Within ML-r2SCAN+rVV10 with HSE06 band edges, tetragonal NbAs(001) deposited on trigonal MgO₂H₂(0001), lattice match 2 (remark: this method failed a lab check) is found to have an electron Schottky barrier of 1.34 eV.
Within ML-r2SCAN+rVV10 with HSE06 band edges, P6/mmm SrAg5(10-10) on P-3m1 Ba5Ta4O15(0001) (remark: this method failed a lab check) is found to have an electron Schottky barrier of 0.31 eV.
Fm-3m HfN(100) on P4/nmm BaHCl(001) was studied in ML-r2SCAN+rVV10 with HSE06 band edges (remark: this method failed a lab check), where its electron Schottky barrier equals 0.30 eV.
Within ML-r2SCAN+rVV10 with HSE06 band edges, cubic ThSe(100) deposited on monoclinic Lu₂WO₆(001) (remark: this method failed a lab check) is found to have an electron Schottky barrier of 0.50 eV.
Within ML-r2SCAN+rVV10 with HSE06 band edges, orthorhombic CrB(111) deposited on tetragonal BaAl₂Te₄(100) (remark: this method failed a lab check) is found to have an electron Schottky barrier of 0.54 eV.
Fm-3m TiC(100) on P42/mnm SnO2(110) was studied in ML-r2SCAN+rVV10 with HSE06 band edges (remark: this method failed a lab check), where its electron Schottky barrier equals -0.12 eV.
cubic Au(110) deposited on tetragonal CaHCl(001) was studied in ML-r2SCAN+rVV10 with HSE06 band edges (remark: this method failed a lab check), where its electron Schottky barrier equals 2.23 eV.
Within ML-r2SCAN+rVV10 with HSE06 band edges, orthorhombic Cu₃Sn(001) deposited on rhombohedral BiAlO₃(112̄0) (remark: this method failed a lab check) is found to have an electron Schottky barrier of 0.90 eV.
Within ML-r2SCAN+rVV10 with HSE06 band edges, P42/mnm MoO2(100) on F-43m InSb(111)A (remark: this method failed a lab check) is found to have an electron Schottky barrier of 0.22 eV.
monoclinic Ta₆S(101̄) deposited on Hf₃SiO₈(001) [I4̄2m] was studied in ML-r2SCAN+rVV10 with HSE06 band edges (remark: this method failed a lab check), where its electron Schottky barrier equals 1.77 eV.
tetragonal Zr₉S₂(001) deposited on tetragonal LaCuOSe(102) was studied in ML-r2SCAN+rVV10 with HSE06 band edges (remark: this method failed a lab check), where its electron Schottky barrier equals 1.07 eV.
Within ML-r2SCAN+rVV10 with HSE06 band edges, hexagonal Sc₅Si₃(101̄0) deposited on monoclinic Bi₂O₃(101̄) (remark: this method failed a lab check) is found to have an electron Schottky barrier of 0.88 eV.